Properties predicted by machine learning for possibly hypothetical materials (not simulated directly):

Calculations on CaAg2BSe4 [I-42m] with ML-r2SCAN yield a longitudinal sound speed of 3.85 km/s.

With ML-r2SCAN, we obtain for BaHf6N8 [P2/c] a longitudinal sound speed of 5.36 km/s.

With ML-r²SCAN+rVV10, we obtain for BiGa3Te2 [I4/mmm] a longitudinal sound speed of 3.61 km/s.

With ML-r2SCAN, we obtain for ScSi5 [P21/m, no. 11] a longitudinal sound speed of 7.75 km/s.

With ML-r2SCAN, we obtain for Ca3Ir2Sn4 [C2/m, no. 12] a longitudinal sound speed of 3.71 km/s.

With ML-r2SCAN, we obtain for neodymium ditelluride (NdTe2) [P21/c, no. 14] a longitudinal sound speed of 3.66 km/s.

With ML-r2SCAN, we obtain for InMgPdSi2 [I-4m2, no. 119] a longitudinal sound speed of 5.23 km/s.

With ML-r2SCAN, we obtain for Al2In2Mg2Sr [R-3m, no. 166] a longitudinal sound speed of 4.41 km/s.

Calculations on La13Mg3Pb5Ta3 [R3, no. 146] with ML-r2SCAN yield a longitudinal sound speed of 3.08 km/s.

With ML-r2SCAN, we obtain for Ga8Pt7Rh3Sr6Zn8 [Immm, no. 71] a longitudinal sound speed of 3.91 km/s.

Calculations on O6Pt2Zr [Cm, no. 8] with ML-r²SCAN+U yield a longitudinal sound speed of 5.32 km/s.

With ML-r2SCAN, we obtain for BaCuF6Hg [C2, no. 5] a longitudinal sound speed of 3.50 km/s.

Calculations on PdTi14Zn [Amm2, no. 38] with ML-r2SCAN yield a longitudinal sound speed of 5.75 km/s.

With ML-r2SCAN, we obtain for ZrPdAu [I4mm] a longitudinal sound speed of 4.46 km/s.

With ML-r2SCAN, we obtain for Cu8Ir2OsRu [Pm, no. 6] a longitudinal sound speed of 4.90 km/s.

With ML-r²SCAN+rVV10, we obtain for MgCd2ZnTe4 [I-4] a longitudinal sound speed of 3.50 km/s.